Learned estimates of DFT results (not first-principles results).

When a neutral vacant gallium site (Va_Ga) in Ga₂Ba in P6₃/mmc, #194 (Ga-rich) is calculated with ML-r2SCAN, the formation enthalpy is 1.34 eV.
We ran ML-r2SCAN on a neutral vacant chromium site (Va_Cr) in Cr₄V₃TmSiB₆ in P312, #149 (Cr-rich) and found that its formation enthalpy is 2.48 eV.
When a neutral Se vacancy in Ba5LaSe6 in C2/m (Se-rich) is calculated with ML-r²SCAN+rVV10, the formation enthalpy is 5.20 eV.
We ran ML-r²SCAN+rVV10 on a neutral vacant carbon site (Va_C) in Co₂La₆C in C2/m, #12 (C-rich) and found that its formation enthalpy is 0.60 eV.
We ran ML-r2SCAN on a neutral vacant nitrogen site (Va_N) in Ti₄RbN₅ in R3̄m, #166 (N-rich) and found that its formation enthalpy is 2.66 eV.
When a neutral vacant cesium site (Va_Cs) in Ag₂CsTe₂ in I4/mmm, #139 (Cs-rich) is calculated with ML-r2SCAN, the formation enthalpy is 3.48 eV.
When a neutral Y vacancy in YZnSn in P63/mmc (Y-rich) is calculated with ML-r2SCAN, the formation enthalpy is 2.90 eV.
When a neutral vacant yttrium site (Va_Y) in YPdBi (yttrium palladium bismuthide) in F4̄3m, #216 (Y-rich) is calculated with ML-r2SCAN, the formation enthalpy is 3.21 eV.
We ran ML-r2SCAN on a neutral vacant nitrogen site (Va_N) in Ti₂Hf₂BaLi₆N₈ in R3̄m, #166 (N-rich) and found that its formation enthalpy is 3.35 eV.
We ran ML-r²SCAN+U on a neutral vacant oxygen site (Va_O) in NiFrAsO₄ in R3̄, #148 (O-rich) and found that its formation enthalpy is 2.67 eV.
We ran ML-r2SCAN on a neutral vacant oxygen site (Va_O) in GaBiTeO₆ in P312, #149 (O-rich) and found that its formation enthalpy is 2.76 eV.
We ran ML-r2SCAN on a neutral Al vacancy in GaAlN2 in Pna21 (Al-rich) and found that its formation enthalpy is 9.78 eV.
When a neutral vacant oxygen site (Va_O) in C₁₂H₁₄N₄O₂ in P2₁/c, #14 (O-rich) is calculated with ML-r2SCAN, the formation enthalpy is 2.92 eV.
We ran ML-r²SCAN+rVV10 on a neutral vacant potassium site (Va_K) in InKS₂ in P6₃/mmc, #194 (K-rich) and found that its formation enthalpy is 3.88 eV.
When a neutral vacant tellurium site (Va_Te) in Co₂KTe₂ in I4/mmm, #139 (Te-rich) is calculated with ML-r2SCAN, the formation enthalpy is 2.71 eV.
We ran ML-r2SCAN on a neutral vacant copper site (Va_Cu) in CuTc₄Ti₅ in P4/mmm, #123 (Cu-rich) and found that its formation enthalpy is 1.47 eV.